Machine-learning estimates for known or invented materials.

At the ML-r2SCAN+rVV10 level, body-centered tetragonal indium(110) on top of rhombohedral magnesium titanate (0001) (remark: this method failed a lab check) shows a work of separation of 0.6 J/m². According to ML-BEEF-vdW, on RPBE's structures, a (02-21)-oriented trigonal AlTe8Ti4 surface (No. 164) has an adsorption energy of Cl by BEEF-vdW of -1.4 eV. According to ML-r²SCAN, a (103)-oriented tetragonal As32Be15Rh surface (No. 79) has a surface energy of 0.8 J/m2. At the ML-HSE level, P on S's site in Ga4Se3S3 (Iba2) (remark: further charges may be stable) shows a transition level above valence band (0/-1) of 0.6 eV. At the ML-RPBE level, a (100)-oriented cubic Ag3GeP4 surface (No. 221) shows an adsorption energy of H by RPBE of -0.2 eV. According to ML-r2SCAN+rVV10 with HSE06 band edges, the trigonal BaMg2P2(0001)/tetragonal copper gallium diselenide (110) heterojunction has a valence offset (film less substrate) of -0.4 eV. At the ML-PBE0 level, orthorhombic AlCaGaO4 (No. 58) (remark: without LO-TO splitting) shows a highest zone-center phonon of 821 cm-1. At the ML-r²SCAN level, a film of ruthenium aluminide on silicon(001), with segregated W shows an interface energy of 0.4 J/m². At the ML-r2SCAN+rVV10 with HSE06 band edges level, cubic sodium selenide (111) contacted by cubic titanium nitride (100) (remark: this method failed a lab check) shows an electron barrier of 0.6 eV. At the ML-HSE level, C8H18N10S2 (P-1) shows a predicted band gap of 4.1 eV. At the ML model of a dielectric-dependent hybrid + spin-orbit coupling level, the β-(Al0.75In0.25)2O3/β-(Al0.75Ga0.25)2O3 interface, coherently strained to (010)-oriented β-Al0.25Ga1.75O3 (remark: this method failed a lab check) shows a hole barrier from the first layer into the second of -0.1 eV. At the ML-r2SCAN with HSE06 band edges level, Y on Tm's site in TmB3O6 (Pc) (remark: further charges may be stable; 4f levels left out) shows a transition level above valence band (0/-1) of 6.4 eV. At the ML-r2SCAN+rVV10 level, a (131)-oriented monoclinic Ag33Sr20 surface (No. 12) shows a work function of 2.9 eV. At the ML-HSE06 + spin-orbit coupling level, the In0.1875Ga0.8125As0.5625P0.4375/InAlP (18.75% In) interface, coherently strained to (001)-oriented GaP (remark: this method failed a lab check) shows a hole barrier from the first layer into the second of 0.9 eV. According to ML-HSE, a S dopant on a P site in monoclinic Ba3P4Sn2 (No. 14) (remark: further charges may be stable) has a transition level above valence band (0/-1) of 1.3 eV. At the ML-r²SCAN level, a (10-13)-oriented hexagonal La6SbSr2Te7 surface (No. 194) shows a surface energy of 0.7 J/m2.